1. trigonal Ta₂Mn₄O₉ [P3̄c1], (0001) slab: ML-r²SCAN E_vac − E_VBM 4.1 eV
2. monoclinic In₃GdS₆ [P2₁/m], (101̄) slab: ML-r²SCAN E_vac − E_VBM 6.2 eV
3. Be2GeSe4 [Fddd], (101) surface: ML-r2SCAN+rVV10 E_vac − E_VBM 6.0 eV
4. tetragonal Li₂GeVO₅ [P4/nmm], (001) slab: ML-r²SCAN E_vac − E_VBM 3.7 eV
5. cubic Ga₃Be₄B₃O₁₃ [I4̄3m], (110) slab: ML-r²SCAN E_vac − E_VBM 7.4 eV
6. monoclinic VRbFrSe₃ [C2/m], (112) slab: ML-r2SCAN+rVV10 E_vac − E_VBM 4.0 eV
7. CsWAsO6 [Ima2], (121) surface: ML-r²SCAN E_vac − E_VBM 6.2 eV
8. clinopyroxene NiCaGe₂O₆, (100) slab: ML-r2SCAN+U E_vac − E_VBM 6.3 eV
9. Na2Sn2S3 [C2/c], (11-1) surface: ML-r2SCAN+rVV10 E_vac − E_VBM 4.4 eV
10. AgZn7Hf8F48 [P-1], (001) surface: ML-r²SCAN E_vac − E_VBM 8.7 eV
11. Ti3Ni4Bi4 [I-42m], (100) surface: ML-r²SCAN E_vac − E_VBM 4.1 eV
12. NO2 [Pnma], (001) surface: ML-r2SCAN+rVV10 E_vac − E_VBM 7.3 eV
13. monoclinic Sr₃In₂P₄O₁₆ [P2₁/c], (100) slab: ML-r²SCAN E_vac − E_VBM 6.6 eV
14. tetragonal Zr₃Ca₄O₁₀ [I4/mmm], (112) slab: ML-r2SCAN+rVV10 E_vac − E_VBM 5.1 eV
15. Mg2Sc2O5 [P-1], (011) surface: ML-r²SCAN E_vac − E_VBM 5.9 eV
16. Sn3GeSe8 [P-3m1], (10-10) surface: ML-r2SCAN+rVV10 E_vac − E_VBM 5.8 eV
17. rhombohedral Ta₃GaN₆ [R3̄], (213̄4) slab: ML-r2SCAN+rVV10 E_vac − E_VBM 5.4 eV
18. Rb2HgH4 [Pnma], (001) surface: ML-r²SCAN E_vac − E_VBM 4.3 eV
19. tetragonal CdKAsBr₆ [I4/mmm], (101) slab: ML-r2SCAN+rVV10 E_vac − E_VBM 6.6 eV
20. tetragonal BeZnO₂ [I4/mcm], (112) slab: ML-r2SCAN+rVV10 E_vac − E_VBM 6.4 eV
21. monoclinic Ga₉Cr₄TaTe₂₂ [P2₁/m], (103) slab: ML-r²SCAN E_vac − E_VBM 4.9 eV
22. rhombohedral LaHS₂ [R3̄m], (011̄2) slab: ML-r2SCAN+rVV10 E_vac − E_VBM 6.0 eV
23. Mg3In2Te6 [R-3m], (0001) surface: ML-r2SCAN+rVV10 E_vac − E_VBM 5.0 eV
24. hexagonal BaLiKF₄ [P6₃], (112̄0) slab: ML-r²SCAN E_vac − E_VBM 7.2 eV
25. monoclinic Fe₂Tl₂TeO₆ [C2/m], (001) slab: ML-r²SCAN E_vac − E_VBM 3.8 eV
26. tetragonal Ca₅Mg₄As₆O₂₄ [I4₁22], (100) slab: ML-r²SCAN E_vac − E_VBM 6.6 eV
27. tetragonal CPO₂NF₂ [I4̄], (312) slab: ML-r2SCAN+rVV10 E_vac − E_VBM 9.0 eV
28. monoclinic CeBaCs₂Se₄ [P2/m], (101) slab: ML-r2SCAN+rVV10 E_vac − E_VBM 4.0 eV
29. trigonal Cu₃PSe₂S₂ [P321], (202̄1) slab: ML-r2SCAN+rVV10 E_vac − E_VBM 5.2 eV
30. tetragonal nickel niobate [P4₂/mnm], (110) slab: ML-r²SCAN E_vac − E_VBM 7.1 eV
31. orthorhombic Ca₄SiTe₂ [Pnma], (101) slab: ML-r²SCAN E_vac − E_VBM 3.2 eV
32. NdAcO2Te [Pmmn], (130) surface: ML-r2SCAN+rVV10 (remark: 4f levels left out) E_vac − E_VBM 3.8 eV